Formula & Space group & Case & Functional & Ionization potential (IP) [eV] \\
\hline
SrMgTe2 & R-3m & (10-11) surface, from the bulk band edges & ML-DFT-HSE06 & 5.07 \\
KTl2BiSe7 & C2 & (001) surface, from the bulk band edges & ML-r2SCAN+rVV10 & 4.40 \\
(0 1 0)-oriented orthorhombic Hf2SrO5 surface & Pnma & from the bulk band edges & ML-DFT-HSE06 & 6.76 \\
(0 1 0)-oriented monoclinic SnBiRbSe4 surface & P21/c & from the bulk band edges & ML-DFT-HSE06 & 5.80 \\
(2 0 -1)-oriented monoclinic NiCa2TeO6 surface & C2/m & from the bulk band edges & ML-r2SCAN+U & 5.35 \\
ScInO3 & R-3 & (01-12) surface, from the bulk band edges & ML-DFT-HSE06 & 6.85 \\
(1 0 0)-oriented monoclinic SnCrNaSe4 surface & Pm & from the bulk band edges & ML-DFT-r2SCAN & 5.05 \\
(1 0 0)-oriented orthorhombic ZrSr2F8 surface & Pnma & from the bulk band edges & ML-DFT-r2SCAN & 8.75 \\
(10-10)-oriented trigonal FeMn2BaH8 surface & P-3m1 & from the bulk band edges & ML-DFT-HSE06 & 4.38 \\
(1 0 0)-oriented orthorhombic Na3KCl4 surface & Cmmm & from the bulk band edges & ML-r2SCAN+rVV10 & 6.81 \\
Rb2ZrF6 & Fm-3m & (111) surface, from the bulk band edges & ML-r2SCAN+rVV10 & 8.72 \\
La2MgTiO6 & P21/c & (111) surface, from the bulk band edges & ML-DFT-r2SCAN & 6.45 \\